Estimates, from a fitted model

Correction: the ML-estimated elastic constant c13 of PrRhPt5 is 136 GPa.